Estimated by a model fitted to DFT

We ran surrogate r²SCAN+rVV10 on ScSe(100) (Fm-3m)/YSi2(103) (I41/amd) and found that its work of separation is 1.17 J/m².

When Nb2Se(100) (C2/m)/Pt3Te4(0001) (R-3m) is calculated with surrogate r²SCAN+rVV10, the work of separation is 1.12 J/m².

When Ir(111) on NiSi(210) (MnP structure) is calculated with surrogate r²SCAN+rVV10 (remark: this method has passed no lab check, and failed one on pairs that react), the work of separation is 4.1 J/m².

We ran surrogate r²SCAN+rVV10 on Co(10-10) (P63/mmc)/MgPdF6(01-12) (R-3) (remark: this method failed a lab check: work of separation) and found that its work of separation is 1.84 J/m².

When TaO2(100) (P42/mnm)/Ti5Se4(100) (I4/m) is calculated with surrogate r²SCAN+rVV10, the work of separation is 1.34 J/m².

We ran surrogate r²SCAN+rVV10 on La(0001) (P63/mmc)/RuO2(110) (P42/mnm) and found that its work of separation is 4.78 J/m².

When Ti5Si3(10-10) (P63/mcm)/TiGa3(001) (I4/mmm) is calculated with surrogate r²SCAN+rVV10, the work of separation is 3.62 J/m².

When Imm2 SrSi6N8(100) on R-3m KErTe2(10-14) is calculated with surrogate r²SCAN+rVV10, the work of separation is 1.22 J/m².